Surrogate-model predictions

Crystal & Case & Functional & Remark & Depth of the +2/0 level below the CBM [eV] \\
\hline
zinc-blende GaAs & Ge_Ga-O_As pair & surrogate HSE06 & shallow levels aren't counted & 1.02 \\